Predictions of a model fitted to DFT for possibly hypothetical materials

With ML-r2SCAN, we obtain for ordered Sc2Be2C2Se0.125S0.875 [P-4] an E_form of -0.88 eV per atom.